Rough figures, taken from calculations and perturbed at random.

Based on approximate HSE06, the metastable trap depth E_c − E_t (2+/+) for In on Hf's site next to N on O's site in monoclinic HfO2 (P21/c) is estimated at about 4.20 eV.
For the Mg(101̄0)/monolayer WSi₂N₄ junction (remark: this method failed a lab check: a barrier's change between two contacts, against spectra), the Schottky barrier to the valence band at the approximate r2SCAN+rVV10 with HSE06 band edges level of theory is 2.12 eV.
For a Li–F defect pair (Li(Ga)–F(N)) in wurtzite gallium nitride, the approximate HSE06 E_b for Fermi energy at mid-gap (positive means attraction) is 2.70 eV.
Property: E_b for neutral defects (positive means attraction); system: a vacancy–Li defect pair (V(O)–Li(Ga)) in beta-gallium(III) oxide; approximate HSE06 value: 5.33 eV.
Question: For N interstitial migration in ordered In₀.₅Ga₀.₅As (P4̄m2, ordered zinc-blende, q=0, unpaired electrons: 1) (remark: In r2SCAN, at the highest saddle, a mostly filled level lies 0.45 eV above the host's conduction edge, so with that method's gap the defect may not hold this charge there), what is the migration barrier ΔE_m in all three dimensions (upper limit) in approximate r2SCAN? Answer: 2.14 eV.
Based on approximate r2SCAN, the migration barrier in all three dimensions for Mo migration by the interstitial mechanism in ZnS (F-43m, zinc-blende, charge +3, unpaired electrons: 3) is estimated at 1.10 eV.
Here the E_b for Fermi energy at the conduction band edge (positive means attraction) for Ca on Al's site next to Hf on Al's site in wurtzite AlN (P63mc) is given by approximate HSE06 as -0.36 eV.
The predicted E_b for neutral defects (positive means attraction) for a Zr–W defect pair (Zr(Hf)–W(Hf)) in monoclinic hafnia (P2₁/c), using approximate HSE06, is about 0.1 eV.
The approximate HSE06 prediction for the E_b for Fermi energy at the conduction band edge (positive means attraction) of a Re–N defect pair (Re(Mo)–N(S)) in 2H-molybdenum disulphide (P6₃/mmc) (remark: the donor level of Re_Mo is probably too deep) is about 0.10 eV.
The short answer is that the approximate HSE06 trap level E_t − E_v (0/−) for Ga on Zr's site next to Ta on Zr's site in monoclinic ZrO2 (P21/c) is about 4.69 eV.
This section concerns a Be–As defect pair (Be(Ga)–As(Ga)) in zinc-blende gallium arsenide, whose E_b for neutral defects (positive means attraction) in approximate HSE06 is 0.94 eV.
In this work, the solute energy difference (germanium interior minus silicon interior) for Be replacing Ge or Si at the interface between Ge and the Si(111) substrate (at a coverage of 1.95 × 10¹⁴ atoms cm⁻²) at the approximate HSE06 level is about -1.3 eV.
For a C–Al defect pair (C(O)–Al(Si)) in alpha-quartz silica (P3₂21) (remark: Al_Si–C_O(+3) may not be converged), we find the approximate HSE06 metastable trap depth E_c − E_t (3+/2+) to be about 5.2 eV.
Approximate HSE06 puts the trap depth E_c − E_t (3+/+) for a Si–P defect pair (Siᵢ–P(Si)) in diamond cubic silicon (remark: the host may rearrange around P_Si–Si_i(+3); P_Si–Si_i(+1) has rearranged away from the named sites; at or just beyond a band edge in HSE06) at about 1.49 eV.
Entry for boron substituted for aluminum or gallium at the interface between Al₀.₂₅Ga₀.₇₅N and the GaN(0001) substrate (at a coverage of 2.85 × 10¹⁴ atoms cm⁻²): approximate r2SCAN energy to transfer the dopant from the Al₀.₂₅Ga₀.₇₅N interior to the interface = about 0.04 eV.
Note on the interface of In0.5Al0.5P on In0.5Ga0.5P(001): valence band step from In₀.₅Ga₀.₅P to In₀.₅Al₀.₅P with approximate r2SCAN is about -0.3 eV.
